Estimates for ideal, clean interfaces

Q: What does estimated r²SCAN+rVV10 give for P6/mmm LaCu2(0001) on Cmcm ScGe(001)?
A: The work of separation is 2.4 J/m².

Task: estimate the estimated r²SCAN+rVV10 result for Fm-3m Rh(110) on I41/amd YPO4(100) (remark: this method failed a lab check: work of separation).
Answer: work of separation 0.9 J/m²

Q: What does estimated r²SCAN+rVV10 give for Pm-3n V3Sn(110) on Pn-3m Cu2O(110) (remark: this method failed a lab check: work of separation)?
A: The work of separation is 4.3 J/m².

Q: What does estimated r²SCAN+rVV10 give for I4/mmm MoSi2(110) on I4122 CdAs2(100) (remark: this method failed a lab check: work of separation)?
A: The work of separation is 1.5 J/m².

Q: What does estimated r²SCAN+rVV10 give for Ca$_3$BiN(100) [Pm$\bar{3}$m] covered by NbAs(001) [I4$_1$md] (remark: this method failed a lab check: work of separation)?
A: The work of separation is 2.1 J/m².

Q: What does estimated r²SCAN+rVV10 give for Pbcn Mo2C(101) on P63/mmc NiSb(0001)?
A: The work of separation is 4.1 J/m².

Task: estimate the estimated r²SCAN+rVV10 result for Li$_2$Se(111) [Fm$\bar{3}$m] covered by TiRu(110) [Pm$\bar{3}$m] (remark: this method failed a lab check: work of separation).
Answer: work of separation 0.8 J/m²

Q: What does estimated r²SCAN+rVV10 give for the Al(111)/MoN-terminated MoN(11$\bar{2}$0) interface (remark: this method has passed no lab check, and failed one on pairs that react)?
A: The work of separation is 3.2 J/m².